Properties predicted by machine learning for possibly hypothetical materials (not calculations)

LiGdBr4 [P-1] by ML-r²SCAN+rVV10 -> gap to the next-higher conduction band in the same spin channel 0.0 eV